Estimated by a model fitted to DFT

Compound  Symmetry  Case  Theory  Binding energy for E_F pinned at mid-gap [eV]
HfO2  Pca21  In occupying one Hf site immediately neighbouring N occupying one O site  ML-estimated HSE06  -0.18